Surrogate-model predictions

| crystal | functional | remark | result |
|---|---|---|---|
| cubic gallium nitride (100)/trigonal hafnium disulfide (0001) interface | ML-predicted r2SCAN+rVV10 | - | work of separation per unit area 0.62 J/m² |
| P4/mmm MnPt(001) on P63mc CdS(10-10) | ML-predicted r2SCAN+rVV10 | this method failed a lab check: work of separation | work of separation per unit area 1.26 J/m² |
| WC-type zirconium monotelluride (11-20)/tetragonal copper zinc germanium selenide (101) interface | ML-predicted r2SCAN+rVV10 | this method failed a lab check: work of separation | work of separation per unit area 1.38 J/m² |
| trigonal zirconium disulfide (0001)/orthorhombic cesium peroxide (010) interface | ML-predicted r2SCAN+rVV10 | - | work of separation per unit area 0.53 J/m² |
| rhombohedral indium fluoride (10-14)/cubic copper(I) chloride (110) interface | ML-predicted r2SCAN+rVV10 | - | work of separation per unit area 0.69 J/m² |
| P63/mmc Dy(0001) on R3m MoS2(0001) | ML-predicted r2SCAN+rVV10 | this method failed a lab check: work of separation | work of separation per unit area 1.77 J/m² |
| tetragonal diiron boride (001)/rutile iridium oxide (110) interface | ML-predicted r2SCAN+rVV10 | - | work of separation per unit area 3.42 J/m² |
| hexagonal niobium diboride (10-11)/chalcopyrite zinc tin antimonide (110) interface | ML-predicted r2SCAN+rVV10 | this method failed a lab check: work of separation | work of separation per unit area 1.31 J/m² |
| rhombohedral Al6Ge5 (10-11)/cubic beryllium selenide (110) interface | ML-predicted r2SCAN+rVV10 | - | work of separation per unit area 0.84 J/m² |
| P21212 Pd7Se4(010) on Im-3m V(110) | ML-predicted r2SCAN+rVV10 | - | work of separation per unit area 3.99 J/m² |
| hexagonal zirconium (10-11)/cubic TiW (110) [bcc (110)] interface | ML-predicted r2SCAN+rVV10 | - | work of separation per unit area 3.91 J/m² |
| orthorhombic SrNbO3 (100)/orthorhombic barium magnesium fluoride (010) interface | ML-predicted r2SCAN+rVV10 | this method failed a lab check: work of separation | work of separation per unit area 0.86 J/m² |
| cubic cadmium telluride (110)/rhombohedral strontium cyanamide (01-12) interface | ML-predicted r2SCAN+rVV10 | - | work of separation per unit area 0.36 J/m² |
| tetragonal titanium trialuminide (101)/hexagonal YCu5 (0001) interface | ML-predicted r2SCAN+rVV10 | - | work of separation per unit area 3.32 J/m² |
| Ag(111) on Na2O(110) (antifluorite structure) | ML-predicted r2SCAN+rVV10 | this method failed a lab check: a work of adhesion's change between two substrates | interface separation energy 0.83 J/m² |
| silver (001)/tantalum monoboride (101) | ML-predicted r2SCAN+rVV10 | this method has passed no lab check, and failed one on pairs that react | interface separation energy 2.33 J/m² |
| hexagonal lanthanum (0001)/tantalum nitride (10-10) [P-62m] interface | ML-predicted r2SCAN+rVV10 | - | work of separation per unit area 3.41 J/m² |
| hexagonal niobium diboride (0001)/rhombohedral NaTmS2 (10-14) interface | ML-predicted r2SCAN+rVV10 | this method failed a lab check: work of separation | work of separation per unit area 1.97 J/m² |
| bcc sodium (110)/hexagonal chromium aluminum carbide (0001) interface | ML-predicted r2SCAN+rVV10 | - | work of separation per unit area 1.3 J/m² |
| hcp lutetium (0001)/hexagonal Hf5Ge3 (0001) interface | ML-predicted r2SCAN+rVV10 | - | work of separation per unit area 2.91 J/m² |
| monoclinic indium tantalate (010)/ferroelectric orthorhombic hafnium oxide (100) interface | ML-predicted r2SCAN+rVV10 | - | work of separation per unit area 2.8 J/m² |
| rock-salt neodymium monotelluride (100)/rhombohedral AgScO2 (01-12) interface | ML-predicted r2SCAN+rVV10 | this method failed a lab check: work of separation | work of separation per unit area 1.3 J/m² |
| tetragonal diiron boride (101)/orthorhombic Pd3S (111) interface | ML-predicted r2SCAN+rVV10 | - | work of separation per unit area 3.04 J/m² |
| Pm-3m ScPd3(111) on Pm-3m VIr3(110) | ML-predicted r2SCAN+rVV10 | - | work of separation per unit area 4.04 J/m² |
| B2 PrMg (100)/PbFCl-type lanthanum fluorosulfide (101) interface | ML-predicted r2SCAN+rVV10 | this method failed a lab check: work of separation | work of separation per unit area 1.74 J/m² |
| orthorhombic palladium tetrafluoride (110)/rhombohedral MgPSe3 (0001) interface | ML-predicted r2SCAN+rVV10 | - | work of separation per unit area 0.46 J/m² |
| orthorhombic SrSn (001)/fcc aluminum (111) interface | ML-predicted r2SCAN+rVV10 | - | work of separation per unit area 1.11 J/m² |
| orthorhombic copper germanium telluride (101)/cubic carbon (111) interface | ML-predicted r2SCAN+rVV10 | this method failed a lab check: work of separation | work of separation per unit area 2.75 J/m² |
| hcp osmium (10-11)/hexagonal yttrium diboride (10-11) interface | ML-predicted r2SCAN+rVV10 | - | work of separation per unit area 4.14 J/m² |
| zinc-blende aluminum antimonide (110)/cubic strontium sulfide (100) interface | ML-predicted r2SCAN+rVV10 | - | work of separation per unit area 0.51 J/m² |
| orthorhombic FeAl6 (001)/hexagonal Zr5Ge3 (10-10) interface | ML-predicted r2SCAN+rVV10 | - | work of separation per unit area 3.4 J/m² |
| D022 NbGa3 (101)/orthorhombic nickel germanide (101) interface | ML-predicted r2SCAN+rVV10 | - | work of separation per unit area 2.92 J/m² |